B0.47Hf0.38P0.15O1.84 glass / ML-r²SCAN+rVV10 (remark: a learned potential made the glass) / material density: 4.90 g cm⁻³